ML-r²SCAN predicts that monoclinic Ca₃Sb₂N₂ in #11 has a real part of the dielectric function at 633 nm of 8.9.